Estimates, from a fitted model

Columns: ML-estimated enthalpy of formation [eV/atom]; ML-estimated highest Raman-active frequency [cm⁻¹]; ML-estimated thermal conductivity [W/m·K]; ML-estimated compression modulus [GPa]
Pd5Sn6Ga2Gd | -0.61, 230, 13.2, 97
CoB2O4 | -2.35, 1200, 10.0, 197
Mn2BaF6 | -3.36, 440, 1.91, 62
PbNa4S4 (Cmcm) | -0.96, 350, 1.03, 23.8
Rb7PS6 | -1.26, 510, 0.66, 17.3
Al2Na8O7 | -2.23, 710, 3.18, 61
Pr2CS2I3 | -1.42, 920, 0.92, 31.8
Al5Nb2I3O11 | -2.76, 970, 2.92, 58
Rb2SCl6 | -1.18, 380, 0.83, 16.0
CdSr6Ge5O17 | -2.59, 860, 2.02, 91
HoNaCl4 | -2.43, 270, 1.19, 22.7
CuIn4S7 | -0.68, 360, 2.55, 70
AlNa3N2 | -0.61, 670, 4.16, 65
Sn3Sc | -0.45, 180, 27.1, 61
CrBSb2 | -0.03, 530, 15.0, 87
La4As3 | -1.47, 190, 2.30, 75
YIrAl2.55In0.45 | -0.81, 380, 11.3, 116
MnMgEu2F10 | -3.76, 600, 2.33, 78
Hg3N2 | 0.44, 550, 3.06, 59
Y2Na2I2O7 | -2.19, 670, 1.40, 58
Ag3AsO3 (R3c) | -0.72, 670, 0.69, 45.5
SmAg3S3 | -0.93, 290, 0.50, 61
SrNaN | -0.38, 380, 3.09, 58
MnTlCl3 | -1.44, 240, 0.77, 30.3
CdCs2F4 | -2.77, 360, 1.24, 35.2
TiRb2Si4O11 | -3.03, 1100, 1.93, 78
KCaBrO | -2.52, 390, 2.84, 39.2
AlNa (I41/a) | -0.05, 300, 16.1, 31.4
GaCsBr4 | -1.50, 270, 0.491, 10.2
PrH3Se3 (P63/m) | -0.87, 2100, 1.31, 28.3
Sn2Ce | -0.68, 170, 10.6, 59
SnRb2F6 | -2.97, 560, 2.34, 23.5